Properties predicted by machine learning for known or invented materials (not calculations):

A neutral vacancy on the phosphorus sublattice in RuP3Se9 in P-1 (phosphorus chemical potential at its upper limit) was studied in ML-r2SCAN meta-GGA, where its formation enthalpy equals 1.62 eV.
A neutral vacancy on the oxygen sublattice in Nb4Li4O13 in F-43m (oxygen chemical potential at its upper limit) was studied in ML-r2SCAN+rVV10, where its formation enthalpy equals -0.40 eV.
A neutral vacancy on the vanadium sublattice in V2O5 in Pmmn (vanadium chemical potential at its upper limit) was studied in ML-r2SCAN meta-GGA, where its formation enthalpy equals 11.56 eV.
Within ML-r2SCAN meta-GGA, a neutral vacancy on the carbon sublattice in C9H20Br5N in I-4 (carbon chemical potential at its upper limit) is found to have a formation enthalpy of 0.21 eV.
Within ML-r2SCAN meta-GGA, a neutral Si vacancy in Ni5InSi in P4/mmm (Si-rich) is found to have a formation enthalpy of 3.73 eV.
Within ML-r2SCAN meta-GGA, a neutral vacancy on the manganese sublattice in CuMn3 in Cmcm (manganese chemical potential at its upper limit) is found to have a formation enthalpy of 1.35 eV.
Within ML-r2SCAN+rVV10, a neutral vacancy on the tellurium sublattice in TaTe3 in P21/m (tellurium chemical potential at its upper limit) is found to have a formation enthalpy of 1.11 eV.
A neutral vacancy on the zirconium sublattice in Ag6ZrSc2 in C2/m (zirconium chemical potential at its upper limit) was studied in ML-r2SCAN meta-GGA, where its formation enthalpy equals 1.74 eV.
Within ML-r2SCAN meta-GGA, a neutral vacancy on the iodine sublattice in CoKIO6 in P312 (iodine chemical potential at its upper limit) is found to have a formation enthalpy of 6.26 eV.
A neutral vacancy on the tin sublattice in SnEuP in P4/nmm (tin chemical potential at its upper limit) was studied in ML-r2SCAN+rVV10, where its formation enthalpy equals 1.29 eV.
A neutral vacancy on the zirconium sublattice in Zr2InSc3 in P63/mmc (zirconium chemical potential at its upper limit) was studied in ML-r2SCAN meta-GGA, where its formation enthalpy equals 2.03 eV.
A neutral B vacancy in LaCr2B6 in Immm (B-rich) was studied in ML-r2SCAN meta-GGA, where its formation enthalpy equals 2.07 eV.
Within ML-r2SCAN meta-GGA, a neutral vacancy on the calcium sublattice in Co2CaSi2 in I4/mmm (calcium chemical potential at its upper limit) is found to have a formation enthalpy of 3.75 eV.
Within ML-HSE06 hybrid DFT, a neutral vacancy on the oxygen sublattice in Al2In4O9 in P-3c1 (oxygen chemical potential at its upper limit) is found to have a formation enthalpy of 4.41 eV.
Within ML-r2SCAN meta-GGA, a neutral Hf vacancy in Na2CaHfSe4 in P2/m (Hf-rich) is found to have a formation enthalpy of 7.64 eV.
A neutral Cu vacancy in CuCa2GaSe4 in Pmn21 (Cu-rich) was studied in ML-r2SCAN meta-GGA, where its formation enthalpy equals 0.53 eV.
Within ML-r2SCAN meta-GGA, a neutral Mo vacancy in Sc4Mo8Se15O15 in Cmcm (Mo-rich) is found to have a formation enthalpy of 5.76 eV.
Within ML-r2SCAN meta-GGA, a neutral vacancy on the selenium sublattice in Ta5Se4 in C2/m (selenium chemical potential at its upper limit) is found to have a formation enthalpy of 3.34 eV.
A neutral vacancy on the sulfur sublattice in CdMgSeS in Pca21 (sulfur chemical potential at its upper limit) was studied in ML-r2SCAN meta-GGA, where its formation enthalpy equals 3.57 eV.
Within ML-r2SCAN+rVV10, a neutral vacancy on the beryllium sublattice in BeB4S7 in Cc (beryllium chemical potential at its upper limit) is found to have a formation enthalpy of 3.82 eV.
A neutral Mn vacancy in MnAuZn4 in P6/mmm (Mn-rich) was studied in ML-r2SCAN meta-GGA, where its formation enthalpy equals 0.52 eV.
Within ML-r2SCAN+rVV10, a neutral vacancy on the tellurium sublattice in Nb5Te8 in P2/m (tellurium chemical potential at its upper limit) is found to have a formation enthalpy of 2.68 eV.
A neutral vacancy on the scandium sublattice in Sc5ZrN5 in C2/m (scandium chemical potential at its upper limit) was studied in ML-r2SCAN meta-GGA, where its formation enthalpy equals 3.57 eV.
Within ML-r2SCAN meta-GGA, a neutral vacancy on the lanthanum sublattice in Ag3Mn3La2CaAs6 in P31m (lanthanum chemical potential at its upper limit) is found to have a formation enthalpy of 5.39 eV.